formula & space group & case & functional & remark & result \\
\hline
non-crystalline 74.7SiO$_2$-10.9Y$_2$O$_3$-10.3TiO$_2$-4La$_2$O$_3$ (mol%) & - & - & ML-r2SCAN & a learned potential made the glass & formation energy E$_f$ -3.16 eV/atom \\
C3 Ir1 Sc2 Ti7 & R$\bar{3}$m, rhombohedral & - & ML-r2SCAN & - & predicted VBM–CBM gap 0.00 eV \\
C1 Fr1 Pb1 & R3m, rhombohedral & - & ML-HSE06 & - & predicted VBM–CBM gap 0.71 eV \\
Mg1 O5 Sr2 Zn2(100) surface & C2/m, monoclinic & from the bulk band edges & ML-r2SCAN & - & ionization potential (IP) 4.74 eV \\
LiIn2AsS2 & I-4m2 & at 300 K & ML-r2SCAN+rVV10 & - & k$_L$ (no isotope scattering) 10.0 W/m·K \\
amorphous Hf37Si23Sr22Zr18 oxide & - & - & ML-r2SCAN & a learned potential made the glass & low-frequency dielectric constant 13.7 \\
Pr2O3 & P21 & - & ML-r2SCAN+D4 & - & ε$_s$ 19.5 \\
Au4 In3 Pd8 Sr2 Te1 & R3m, rhombohedral & - & ML-r2SCAN & - & modulus of rigidity 27.8 GPa \\
SrCa2O3 & P-3m1 & N on O's site & ML-HSE06 & further charges may be stable & ε(-/0) − E$_v$ 2.49 eV \\
Li1 Mg4 O12 V3 & Fddd, orthorhombic & - & ML-r2SCAN & - & high-frequency relative permittivity 3.51 \\
V3Ir on CdZnTe2(001) & - & - & ML-r2SCAN with HSE06 band edges & this method failed a lab check & Schottky barrier height for electrons 0.93 eV \\
Immm Na2PtO2(011) on R-3c NaNO3(11-20) & - & - & ML-r2SCAN+rVV10 with HSE06 band edges & - & barrier height for holes going from Na$_2$PtO$_2$ to NaNO$_3$ 3.69 eV \\
non-crystalline Ge$_{39}$Ga$_7$Se$_{54}$ & - & - & ML-r2SCAN+rVV10 & a learned potential made the glass & density (d) 4.72 g/cc \\
P-3m1 MgI2(0001) on Pnma YF3(101) & - & - & ML-r2SCAN+rVV10 & this method failed a lab check & ideal work of separation 0.20 J/m² \\
non-crystalline As$_{25}$Sb$_{35}$S$_{21}$Se$_{19}$ & - & - & an ML model of a learned potential & - & mass per unit volume 4.76 g/cc \\
amorphous Si70Pt18Ba12 oxide & - & - & ML-r2SCAN with HSE06's shift & a learned potential made the glass; this method failed a lab check & predicted optical gap E$_{opt}$ from Tauc extrapolation 4.74 eV \\
Ag1 C2 La1 O6 & C2/c, monoclinic & - & ML-r2SCAN & - & ε$_s$ 9.5 \\
Al5B12 & P6/mmm & (20-21) surface & ML-r2SCAN & - & work function Φ 4.29 eV \\
dieuropium trioxide (Eu$_2$O$_3$) & C2/m, monoclinic & - & ML-r2SCAN & - & orientation-averaged linear expansion coefficient α(300 K) 9.2 ppm/K \\
non-crystalline 45Ga$_2$O$_3$-33B$_2$O$_3$-22In$_2$O$_3$ (mol%) & - & - & ML-r2SCAN & a learned potential made the glass & low-frequency dielectric constant 9.9 \\
O15 Ti16 U8 & P6$_3$/mcm, hexagonal & Va$_{O}^{0}$ defect, O-rich & ML-r2SCAN & - & E$_{form}$ 5.84 eV \\
Co1 Sc5 Zn4 & P4/mmm, tetragonal & - & ML-r2SCAN & - & ħω_p 3.81 eV \\
non-crystalline Ga$_{0.61}$Y$_{0.28}$Sc$_{0.11}$O$_{1.036}$N$_{0.309}$ & - & - & ML-r2SCAN & a learned potential made the glass & predicted band gap (tail states included) 2.86 eV \\
Ba2 O6 Rb1 Sb1 & Fm$\bar{3}$m, cubic & Va$_{O}^{0}$ defect, O-rich & ML-r2SCAN & - & E$_{form}$ 0.18 eV \\
Ca3VO4 & Pm-3m & - & ML-r2SCAN+U & - & modulus of rigidity 92 GPa \\
Ag3 Au12 Bi1 La6 Sb2 & P$\bar{3}$m1, trigonal & - & ML-r2SCAN & - & compression modulus 84 GPa \\
C1 Te5 Y6 & C2/m, monoclinic & - & ML-r2SCAN+rVV10 & - & predicted VBM–CBM gap 0.00 eV \\
Hf2 O5 S1 Zr1(10$\bar{3}$) surface & P2$_1$/c, monoclinic & from the bulk band edges & ML-HSE06 & - & ionization potential (IP) 6.70 eV \\
CaY8Ir4 & C2/m & - & ML-r2SCAN & - & ħω_p 2.01 eV \\
Ag1 Hf3 & Pm$\bar{3}$m, cubic & Va$_{Hf}^{0}$ defect, Hf-rich & ML-r2SCAN & - & E$_{form}$ 2.28 eV \\
ML Sb$_2$Te$_3$ on a CoSi$_2$ (110) electrode & - & - & ML-r2SCAN+rVV10 & - & work of separation without relaxation 1.19 J/m² \\
O6 Pr1 Pt1 Ta1 & P4$_2$nm, tetragonal & - & ML-r2SCAN & - & m$_h$* 3.4 m_0 \\